Surrogate-model predictions

| Compound | Space group | System | Functional | Remark | Result |
|---|---|---|---|---|---|
| HfO2 | Pca21 | Ca on Hf's site next to Sc on Hf's site | ML-DFT-HSE06 | shallow levels aren't counted | (−3/−1) charge transition level above the VBM 1.53 eV |
| Al2O3 | C2/m | interstitial N (N_i) diffusion, θ-phase, 3+ charge state | ML-estimated DFT-r2SCAN | - | migration barrier 1.27 eV |
| 2H-WSe2 | P63/mmc | Ni on W's site next to Ta on W's site | ML-estimated DFT-HSE06 | shallow levels aren't counted | (−1/0) charge transition level above the VBM 0.14 eV |
| La2O3 | P-3m1 | diffusion of La-site Cd via La vacancies, hexagonal, 4- charge state | ML-estimated DFT-r2SCAN | - | migration barrier 1.44 eV |
| 4H-SiC | - | nearest-neighbor N_i–Sn_C pair | estimated DFT-HSE06 | shallow levels aren't counted | (0/+1) charge transition level above the VBM 1.58 eV |
| quartz (SiO2) | P3_221 | nearest-neighbor Li_i–Al_Si pair | ML-predicted DFT-HSE06 | - | E_b (positive = bound) for (Al_Si–Li_i) (q = +1) formed from Al_Si (q = 0) + Li_i (q = +1) 0.27 eV |
| diamond cubic Si | - | nearest-neighbor N_i–Mn_i pair | ML-predicted DFT-HSE06 | shallow levels aren't counted | (0/+1) charge transition level above the VBM 0.6 eV |
| InGaZnO4 | P2/m | nearest-neighbor Ge_Ga–Ag_In pair, atomically ordered alloy | ML-DFT-HSE06 | - | E_b (positive = bound) for (Ag_In–Ge_Ga) (q = +2) formed from Ag_In (q = +1) + Ge_Ga (q = +1) -0.23 eV |
| baddeleyite (ZrO2) | - | nearest-neighbor Zr_O–Si_Zr pair | estimated DFT-HSE06 | - | E_b (positive = bound) for neutral pair from neutral constituents 2.57 eV |
| zinc-blende GaAs | - | nearest-neighbor La_Ga–F_As pair | ML-predicted DFT-HSE06 | shallow levels aren't counted | (0/+2) charge transition level above the VBM 0.61 eV |
| zinc-blende ZnS | - | nearest-neighbor C_i–Cl_S pair | ML-predicted DFT-HSE06 | - | E_b (positive = bound) for p-type limit, E_F = E_v -1.01 eV |
| MoS2 | P6_3/mmc | interstitial P (P_i) diffusion, bulk 2H, 3+ charge state | estimated DFT-r2SCAN | - | migration barrier 1.42 eV |